Approximate values from a learned model for real and hypothetical materials (not first-principles results).

With ML-r²SCAN, we obtain for BiHfSnO6 (space group P42nm) a formation enthalpy of -2.17 eV per atom.
With ML-r2SCAN+rVV10, we obtain for C6H4MnAmNO6 (space group P212121) a hole effective mass mp* of 22.4 m_e.